Estimates, from a fitted model

# ML-estimated volume per atom [Å³]; ML-estimated H_V [GPa]; ML-estimated Debye temperature [K]; ML-estimated formation enthalpy [eV/atom]; ML-estimated heat conductivity [W/(cm K)]
ReH₄AsO₄ | 11.68, 1.9, 239, -1.00, 0.021
LiH₂AuSe₂ | 17.39, 1.2, 165, -0.34, 0.011
Ba3TaAs3O | 30.4, 3.4, 191, -1.53, 0.011
Na2Zn(SiSe3)2 | 25.3, 1.9, 199, -0.88, 0.009
Eu₄TaAlCl₂O₉ | 14.44, 7.0, 353, -3.28, 0.034
Na₂₄Cl₁₃₆ | 26.9, 0.40, 162, -0.67, 0.009
orthorhombic Ba₂HoInSe₅ [Cmc2₁, No. 36] | 29.4, 2.3, 208, -1.83, 0.0072
Al₂HfNi₅S₁₀ | 16.44, 4.3, 367, -0.89, 0.016
Ba₃Si₂Al₃NbO₁₄ | 13.93, 8, 472, -3.33, 0.020
Na₂Yb₂B₂TeS₁₀ | 21.5, 2.7, 232, -1.07, 0.013
CeRuF₃ | 14.53, 4.8, 302, -3.10, 0.025
Sr₁₀La₂Ru₆PtO₂₇ | 13.60, 8, 375, -2.36, 0.016
Li2Mg3Cr3H4O16 | 10.98, 4.6, 469, -1.96, 0.029
monoclinic KO₆ScSi₂ [C2/c, No. 15] | 12.58, 9, 618, -3.28, 0.049
Ag5Ge6O11P3H8As2 | 14.29, 3.1, 263, -0.86, 0.010
Dy₃Sb₅O₁₂ | 16.22, 4.2, 302, -2.42, 0.021
Yb₄Cd₆Rh₇ | 18.71, 2.9, 214, -0.47, 0.31
Nb₃SbSe₆ | 21.4, 5.0, 283, -0.84, 0.019
orthorhombic Rb₅Cu₃I₂Br₆ [Cmcm, No. 63] | 34.4, 0.54, 134, -1.43, 0.0041
CrAsONCl₆ | 23.8, 1.5, 187, -0.86, 0.011
As0.26P0.74 | 20.1, 4.3, 278, -0.04, 0.14
Zr₃Cu | 20.1, 4.4, 272, -0.14, 0.13
LiBr0.65Cl0.35 | 19.67, 0.30, 292, -1.92, 0.014
Ca₂SiO₂S₂ | 18.12, 4.2, 425, -2.64, 0.028